Estimates for ideal, clean interfaces

Nb3B2(100) on a LiC(101) substrate was studied in surrogate r2SCAN+rVV10 (remark: this method failed a lab check: work of separation), where its work of separation equals 1.69 J/m².
NbIr(101) on a ditantalum silicide (112) substrate was studied in surrogate r2SCAN+rVV10, where its work of separation equals 4.84 J/m².
I4/mcm Ta2Ni(101) on I41/amd NbBO4(110) was studied in surrogate r2SCAN+rVV10 (remark: this method failed a lab check: work of separation), where its work of separation equals 2.65 J/m².
yttrium phosphide (100) on a dicesium trisulfide (110) substrate was studied in surrogate r2SCAN+rVV10 (remark: this method failed a lab check: work of separation), where its work of separation equals 0.35 J/m².
Within surrogate r2SCAN+rVV10, calcium chromate (100) on a tin disulfide (0001) substrate is found to have a work of separation of 0.27 J/m².
Within surrogate r2SCAN+rVV10, P4/nmm BaHI(001) on P63/mmc WSe2(0001) is found to have a work of separation of 0.18 J/m².
Within surrogate r2SCAN+rVV10, I41/amd Mo2N(001) on I41/amd ThCl4(001) (remark: this method failed a lab check: work of separation) is found to have a work of separation of 1 J/m².
Within surrogate r2SCAN+rVV10, P-3m1 SrMg2Sb2(0001) on R-3m NaErS2(0001) is found to have a work of separation of 0.64 J/m².
Within surrogate r2SCAN+rVV10, Pd3Sn(111) on a NdHg(111) substrate is found to have a work of separation of 2.72 J/m².
Within surrogate r2SCAN+rVV10, CoPt(101) on a potassium bromide (100) substrate (remark: this method failed a lab check: work of separation) is found to have a work of separation of 0.49 J/m².
niobium arsenide (101) on a ruthenium diarsenide (010) substrate was studied in surrogate r2SCAN+rVV10 (remark: this method failed a lab check: work of separation), where its work of separation equals 1.95 J/m².
Within surrogate r2SCAN+rVV10, barium aluminate (0001) on a SiC2N4(111) substrate is found to have a work of separation of 1.48 J/m².
Within surrogate r2SCAN+rVV10, tetragonal molybdenum dioxide (001) on an indium monotelluride (100) substrate is found to have a work of separation of 0.91 J/m².
Within surrogate r2SCAN+rVV10, Sr3SnO(100) on a dinickel silicide (001) substrate is found to have a work of separation of 2.13 J/m².
Within surrogate r2SCAN+rVV10, platinum(111) on a gallium(II) sulfide (0001) substrate (remark: this method failed a lab check: work of separation) is found to have a work of separation of 0.8 J/m².
titanium(0001) on a Nb3Pt(110) substrate was studied in surrogate r2SCAN+rVV10, where its work of separation equals 4.92 J/m².
strontium(0001) on an AgScSe2(10-14) substrate was studied in surrogate r2SCAN+rVV10 (remark: this method failed a lab check: work of separation), where its work of separation equals 1.71 J/m².
Within surrogate r2SCAN+rVV10, C2/m Ni3Sn4(20-1) on Pm-3m HfIr3(100) is found to have a work of separation of 3.73 J/m².
NbPd3(001) on an yttrium scandate (001) substrate was studied in surrogate r2SCAN+rVV10 (remark: this method failed a lab check: work of separation), where its work of separation equals 2.38 J/m².
Within surrogate r2SCAN+rVV10, triiron aluminide (110) on an YAg(110) substrate is found to have a work of separation of 2.73 J/m².
Within surrogate r2SCAN+rVV10, hafnium pentatelluride (010) on a triiron silicide (111) substrate is found to have a work of separation of 1.86 J/m².
Within surrogate r2SCAN+rVV10, barium selenide (100) on a cadmium fluoride (111) substrate is found to have a work of separation of 0.59 J/m².
YAg(111) on a sodium(111) substrate was studied in surrogate r2SCAN+rVV10, where its work of separation equals 1.18 J/m².
Within surrogate r2SCAN+rVV10, yttrium monoselenide (100) on an iron platinum (001) substrate is found to have a work of separation of 2.16 J/m².